Estimates, from a fitted model

For each compound: ML-estimated thermal conductivity k [W/(cm K)]; ML-estimated Debye temperature θ_D [K]
Sr1.9Ca0.1NiWO6 = 0.0284 425
CaEu2MoO6 = 0.0276 414
Mn3S6Si2 = 0.0293 287
GeTe0.2S0.8 = 0.0083 237
Ag3NbSe4 [I-43m] = 0.0075 155
NbNiTi = 0.116 346
ErGaSb2 = 0.139 228
Ge0.6Sb0.4 = 0.115 250
Ba13In6P16Ti = 0.0103 238
ErO6SbSr2 = 0.0280 459
GaK3Te3 = 0.0081 147
CuScSe2 = 0.0216 254
ZnGeP1.9As0.1 = 0.202 425
Ti0.1W0.9Se2 = 0.112 223
GaHO6Si2 = 0.0472 562
Ca3.5Sm0.5Bi3 = 0.0091 187
ZnSnP1.3As0.7 = 0.0346 326
P3PdScZr3 = 0.081 411
Al2Sb6Si5 = 0.070 282
CdGeN2 = 0.210 460
Bi2HfS5 = 0.0092 208
INb3O15Te4 = 0.0145 298
InRbTe2 = 0.0094 141
Sc0.24Al0.76N = 0.110 799